Task: estimate the ML-r2SCAN+U and HSE06 result for Sr2Ni3F10 [C2/m, #12].
Answer: static k value 7.9

Q: What does ML-DFT (r2SCAN) give for LiCaAgO4 [I4_1/a, #88]?
A: The static k value is 12.8.

Task: estimate the ML-r2SCAN+U and HSE06 result for TiCr2Sb2PtO12 [P21/c].
Answer: static k value 15.1

Q: What does ML-DFT (r2SCAN) give for Ra2Ta2TeO9 [P-1]?
A: The static k value is 21.1.